Predictions of a model fitted to DFT for materials that may not exist (not calculations)

Within ML-r2SCAN+U, Ba₂CeFHfO₉Si₂ [P2₁/m] is found to have a bulk modulus K of 103 GPa.